Estimated by a model fitted to DFT

| Formula | System | Theory | Pairing energy (positive = bound) for (Cd_{Hf}-Fᵢ)× formed from Cd_{Hf}× + Fᵢ× [eV] |
|---|---|---|---|
| monoclinic HfO₂ | Cd-for-Hf substitution paired with the F interstitial (Cd_{Hf}–Fᵢ) | estimated HSE06 | 1.12 |